Surrogate-model predictions

With ML-estimated HSE06, we obtain for the Y_Hf-Li_i pair in monoclinic HfO2 a pair binding energy (Y_Hf(0) + Li_i(+1) → Y_Hf–Li_i(+1)) of 0.13 eV.

With surrogate HSE06, we obtain for F on C's site next to F on C's site in 4H-SiC a pair binding energy for a Fermi level at the conduction band's bottom of 2.15 eV.

With surrogate HSE06, we obtain for a complex of the Zr monovacancy and the Sr_Hf substitutional defect at nearest-neighbour separation in Hf0.5Zr0.5O2 in hafnia's polar orthorhombic form, with Hf and Zr in alternate (001) planes a binding energy (positive if they attract) (Fermi level at the conduction band's bottom) of -0.68 eV.